melt-quenched amorphous Ga-Ti-O (cation ratio Ga:Ti = 51:49) by ML-r2SCAN (remark: a learned potential made the glass) => ΔE_f -2.6 eV/atom
amorphous Ge36Te38Se26 by ML-r²SCAN+D3 (remark: a learned potential made the glass) => ΔE_f 0.0 eV/atom
melt-quenched amorphous antimony-tellurium-selenium (28 at.% Sb, 15 at.% Te and 57 at.% Se) by ML-r²SCAN+D3 (remark: a learned potential made the glass) => ΔE_f -0.1 eV/atom
amorphous Sb21As11Al5Se63 by ML-r²SCAN+D3 (remark: a learned potential made the glass) => ΔE_f -0.2 eV/atom
melt-quenched amorphous arsenic-antimony-sulfur (16 at.% As, 23 at.% Sb and 61 at.% S) by ML-r²SCAN+D3 (remark: a learned potential made the glass) => ΔE_f -0.1 eV/atom
melt-quenched amorphous germanium-tellurium-selenium (13 at.% Ge, 45 at.% Te and 42 at.% Se) by ML-r²SCAN+D3 (remark: a learned potential made the glass) => ΔE_f 0.0 eV/atom
melt-quenched amorphous Si₃₂.₅La₃.₆O₅₁.₁N₁₂.₈ by ML-r2SCAN (remark: a learned potential made the glass) => ΔE_f -2.5 eV/atom
melt-quenched amorphous Si₂₇.₉Al₁₀.₉O₃₉.₂N₂₂ by ML-r2SCAN (remark: a learned potential made the glass) => ΔE_f -2.2 eV/atom